Machine-learning estimates, not calculations

InGaZnO4 in P2/m, Ga on In's site next to Mn on In's site, an ordered alloy by surrogate HSE06 (remark: shallow levels aren't counted) -> transition level above valence band (+2/+1) 0.25 eV
monoclinic hafnium(IV) oxide, complex formed by In incorporated on the Hf sublattice and Y incorporated on the Hf sublattice (In_Hf–Y_Hf) by ML-predicted HSE06 (remark: shallow levels aren't counted) -> transition level above valence band (+1/0) 0.28 eV
wurtzite gallium mononitride in P63mc, complex formed by Se incorporated on the N sublattice and a Ni interstitial defect (Se_N–Ni_i) by estimated HSE06 (remark: shallow levels aren't counted) -> transition level above valence band (+2/+1) 1.27 eV
diamond cubic elemental silicon, complex formed by substitutional Bi and a Na interstitial defect (Bi_Si–Na_i) by estimated HSE06 (remark: shallow levels aren't counted) -> transition level above valence band (+2/+1) 0.78 eV
3C-carborundum, complex formed by a Co interstitial defect and a Co interstitial defect (Co_i–Co_i) by ML-HSE06 (remark: shallow levels aren't counted) -> transition level above valence band (+2/+1) 2.13 eV
corundum (aluminum(III) oxide), complex formed by Fe incorporated on the Al sublattice and Fe incorporated on the Al sublattice (Fe_Al–Fe_Al) by ML-predicted HSE06 (remark: shallow levels aren't counted) -> transition level above valence band (-1/-2) 4.77 eV
m-zirconium(IV) oxide, complex formed by Ga incorporated on the Zr sublattice and Re incorporated on the Zr sublattice (Ga_Zr–Re_Zr) by surrogate HSE06 (remark: shallow levels aren't counted) -> transition level above valence band (-2/-3) 4.96 eV
cubic Y2O3 in Ia-3, In on Y's site next to Te on O's site by ML-HSE06 (remark: shallow levels aren't counted) -> transition level above valence band (+4/+2) 0.76 eV
monoclinic ordered Hf0.5Zr0.5O2 in Pc, complex formed by F incorporated on the O sublattice and Ga incorporated on the O sublattice (F_O–Ga_O), atomically ordered alloy by ML-estimated HSE06 (remark: shallow levels aren't counted) -> transition level above valence band (+2/+1) 2.82 eV
low quartz (silicon(IV) oxide), complex formed by C incorporated on the Si sublattice and a Li interstitial defect (C_Si–Li_i) by ML-predicted HSE06 (remark: shallow levels aren't counted) -> transition level above valence band (-1/-2) 7.55 eV